# ML estimates for possibly hypothetical materials

ML-r²SCAN+rVV10 run on monoclinic F₆GePtSn (C2/c, No. 15) finished: predicted band gap = 1.8 eV
ML-r2SCAN run on triclinic B₄N₄O₂Sn (P1̄, No. 2) finished: predicted band gap = 2.8 eV
ML-r2SCAN run on orthorhombic Au₄Se₃Tl₂ (Pmmn, No. 59) finished: predicted band gap = 0.9 eV
ML-r2SCAN run on monoclinic Cu₃LaPd₉ (C2/m, No. 12) finished: predicted band gap = 0.0 eV
ML-r²SCAN+rVV10 run on orthorhombic AlBr₆Cu₂I₂Rh (Cmc2₁, No. 36) finished: predicted band gap = 1.0 eV
ML-r2SCAN run on Mg3Rh2Ir7 (R-3m) finished: predicted band gap = 0.0 eV
ML-r²SCAN+rVV10 run on Sc4TlSnRhS4 (Cmce) finished: predicted band gap = 0.0 eV
ML-r²SCAN+rVV10 run on triclinic Ge₁₆H₃₂In₂N₄ (P1̄, No. 2) finished: predicted band gap = 1.6 eV